Throughout this document, values are a machine-learned model's estimates of what the named functional would produce, not calculations or measurements. Some random noise has been added.

This section concerns a pair made of Cd substituting for Si and Ru substituting for Ge (Cd(Si)–Ru(Ge)) in zinc-blende Si0.5Ge0.5 (F-43m, chemically ordered alloy), whose Eb for neutral defects (isolated defects minus complex) in ML-HSE06 hybrid DFT is 0.2 eV.
Question: For the Mg–Ni complex ($\mathrm{Mg_{Si}}$–$\mathrm{Ni_{Si}}$) in Si-I, what is the binding energy (energy released on pairing) for neutral pair from neutral constituents in ML-HSE06 hybrid DFT? Answer: 1.27 eV.
For a monovacancy with two As and two Bi substituted in its first shell in diamond-cubic Ge, we find the ML-HSE06 hybrid DFT overall cluster binding energy (all species neutral, positive when more stable than the fully separated parts) to be 6.5 eV.
The ML-HSE06 hybrid DFT prediction for the association energy (neutral defects, isolated defects minus complex) of tin on the germanium site complexed with a sodium interstitial defect in zinc blende Si$_{0.5}$Ge$_{0.5}$ (F-43m, an ordered alloy) is about 0.3 eV.
For the binding energy E_b (neutral pair from neutral constituents, positive means attraction) of Ca on Ge's site next to O on Ge's site in diamond-cubic Ge (Fd-3m), ML-HSE06 hybrid DFT yields 3.35 eV.
ML-HSE06 hybrid DFT | the complex formed when tungsten at an interstitial site joins the dopant-decorated vacancy In2V in α-germanium | attachment energy (one extra neutral interstitial joining a neutral cluster, positive if bound) | about 1.94 eV
The ML-HSE06 hybrid DFT data give the binding energy for neutral defects (positive means attraction) for the Pt_i–Au_i pair in α-germanium as 1.13 eV.
According to ML-HSE06 hybrid DFT, the binding energy E_b for neutral pair from neutral constituents (positive means attraction) for Cd on Si's site next to Sr on Si's site in diamond cubic Si (Fd-3m) equals about 1.73 eV.
Within the ML-HSE06 hybrid DFT approximation, the trap binding energy (last interstitial only, all species neutral, positive if trapped) for a complex of one vacancy and three In on adjoining lattice sites in diamond cubic Si (Fd-3m) with the H_i defect attached takes the value about 2.2 eV.
Note on a single molybdenum interstitial bound to a dopant-vacancy complex of composition MgV in diamond cubic Si (Fd-3m) (remark: all defects neutral): incremental interstitial binding energy with ML-HSE06 hybrid DFT is about 2.2 eV.
The ML-HSE06 hybrid DFT result for the pairing energy for neutral pair from neutral constituents (energy cost of separating the pair) of Ta on Si's site next to interstitial O in zinc-blende SiGe (F-43m, an ordered alloy) is 1.6 eV.
For Sr on Ge's site next to interstitial Zr in diamond-cubic Ge (Fd-3m), the ML-HSE06 hybrid DFT complex binding energy (isolated defects minus complex) for neutral defects is 2.3 eV.
System: interstitial Co next to interstitial N in diamond-cubic Ge (Fd-3m); functional: ML-HSE06 hybrid DFT; Eb (neutral pair from neutral constituents, positive = bound): about 1.91 eV.
ML-HSE06 hybrid DFT binding energy (neutral defects, isolated defects minus complex) for interstitial Au next to interstitial Mn in diamond-cubic Ge (Fd-3m): 1.1 eV.
ML-HSE06 hybrid DFT binding energy for neutral pair from neutral constituents (positive = bound) for Ru incorporated on the Ge sublattice adjacent to Zr incorporated on the Ge sublattice in zincblende Si0.5Ge0.5 (ordered alloy): about 0.87 eV.
For a pair made of a ruthenium atom occupying a germanium lattice site and interstitial niobium (Ru_Ge–Nbᵢ) in zinc blende Si₀.₅Ge₀.₅ (ordered alloy), the pairing energy (energy released on pairing) for neutral defects expected from ML-HSE06 hybrid DFT is 1.83 eV.
